crystal, functional, remark, static dielectric constant ε_0
amorphous Si47B41Ge12 oxide, ML-r²SCAN, a learned potential made the glass, 3.84
non-crystalline Al0.63Hf0.17La0.1Si0.1O1.64, ML-r²SCAN, a learned potential made the glass, 11.4